Rough figures, taken from calculations and perturbed at random

formula, space group, system, functional, remark, result
wurtzite AlN, P63mc, complex of substitutional S on the N site and substitutional Ga on the Al site, approximate HSE06 hybrid DFT, -, pairing energy for Fermi energy at mid-gap (isolated defects minus complex) 0.1 eV
wurtzite ZnO, -, complex of substitutional Na on the Zn site and substitutional Ga on the Zn site, approximate HSE06 hybrid DFT, a level of Na_Zn may be missing, pairing energy for Fermi energy at mid-gap (isolated defects minus complex) 0.37 eV
2H-MoS2, P63/mmc, complex of substitutional Ti on the Mo site and substitutional P on the S site, approximate HSE06 hybrid DFT, -, pairing energy for P_S⁻¹ + Ti_Mo⁻¹ ⇌ (P_S–Ti_Mo)⁻² (isolated defects minus complex) -0.65 eV
4H-SiC, P63mc, B on Si's site next to S on C's site, approximate HSE06 hybrid DFT, -, pairing energy for B_Si⁻¹ + S_C⁺² ⇌ (B_Si–S_C)⁺¹ (isolated defects minus complex) 2.29 eV